Estimated by a model fitted to DFT

1. YScO3(100) covered by Zn2V2O7(021): ML-predicted r2SCAN+rVV10 work of separation W_sep 1.25 J/m2